Surrogate-model predictions

According to surrogate r2SCAN+rVV10, a film of hexagonal SrIn2P2 (0001) on ε-ZnO2H2 (001) has a separation work of 1.3 J/m2.
According to surrogate r2SCAN+rVV10, a film of cubic KCl (110) on cubic Th3P4 (110) has a separation work of 0.6 J/m2.
According to surrogate r2SCAN+rVV10, a film of hexagonal NbN (10-10) on hexagonal HfB2 (10-11) has a separation work of 3 J/m2.
According to surrogate r2SCAN+rVV10, a film of cubic SrTl (100) on cubic TbHg (100) has a separation work of 2.2 J/m2.
At the surrogate r2SCAN+rVV10 level, a film of tetragonal Mo5Si3 (100) on CaCu5-type YCo5 (10-10) shows a separation work of 4.4 J/m2.
At the surrogate r2SCAN+rVV10 level, a film of scheelite-type SrZnF4 (001) on cubic RbI (100) shows a separation work of 0.5 J/m2.
At the surrogate r2SCAN+rVV10 level, a film of cubic NbN (100) on cubic YN (100) (remark: this method failed a lab check: work of separation) shows a separation work of 1.2 J/m2.
At the surrogate r2SCAN+rVV10 level, a film of tetragonal Pt3Ge (101) on hexagonal Ti2AlC (0001) shows a separation work of 5.2 J/m2.
At the surrogate r2SCAN+rVV10 level, a film of tetragonal Ti3Ge (110) on cubic Nb3Pt (110) shows a separation work of 3.9 J/m2.
At the surrogate r2SCAN+rVV10 level, Pm-3m SmRh(110) on P63/mmc Be(0001) shows a separation work of 2.8 J/m2.
At the surrogate r2SCAN+rVV10 level, Ccce AuSn4(010) on P63/mmc Hf(0001) shows a separation work of 3 J/m2.
According to surrogate r2SCAN+rVV10, a film of tetragonal TaP (103) on rhombohedral Bi3Se4 (0001) has a separation work of 0.8 J/m2.
According to surrogate r2SCAN+rVV10, a film of tetragonal NbPd3 (101) on hexagonal VB2 (10-12) has a separation work of 4.5 J/m2.
According to surrogate r2SCAN+rVV10, R-3m RbLaO2(10-14) on Fm-3m CaF2(110) has a separation work of 0.9 J/m2.
At the surrogate r2SCAN+rVV10 level, P213 RhSi(100) on Fm-3m Ag(100) shows a separation work of 2.1 J/m2.
At the surrogate r2SCAN+rVV10 level, Pnma Cr3C(010) on Pnnm OsAs2(010) (remark: this method failed a lab check: work of separation) shows a separation work of 3.9 J/m2.
According to surrogate r2SCAN+rVV10, a film of rhombohedral Pt3Te4 (0001) on B2 ErMg (111) has a separation work of 2.5 J/m2.
At the surrogate r2SCAN+rVV10 level, a film of hexagonal Nb4AlC3 (0001) on bcc Na (110) shows a separation work of 1.4 J/m2.
According to surrogate r2SCAN+rVV10, a film of rhombohedral Ti8C5 (0001) on hexagonal GaN (10-10) (remark: this method failed a lab check: work of separation) has a separation work of 4 J/m2.
At the surrogate r2SCAN+rVV10 level, a film of trigonal Ti2O (0001) on hexagonal perovskite Ba5Nb4O15 (0001) (remark: this method failed a lab check: work of separation) shows a separation work of 2.3 J/m2.
At the surrogate r2SCAN+rVV10 level, a film of hexagonal Y5Ge3 (10-10) on α-MoGe2 (001) shows a separation work of 2.7 J/m2.
According to surrogate r2SCAN+rVV10, a film of hexagonal NbB2 (11-20) on marcasite-type NiSb2 (010) has a separation work of 1.6 J/m2.
According to surrogate r2SCAN+rVV10, a film of orthorhombic Pt2Ge3 (201) on hexagonal Ho (10-10) has a separation work of 3.4 J/m2.
At the surrogate r2SCAN+rVV10 level, Pm-3m LuMg(110) on I4/mmm TiAl3(001) shows a separation work of 2.9 J/m2.